Estimated by a model fitted to DFT

formula, method, work of separation [J/m²]
Hf(10-11)/PaIr3(111) interface, ML-r²SCAN+rVV10, 4.7
CoGe2(201)/ScPt(110) interface, ML-r²SCAN+rVV10, 2.52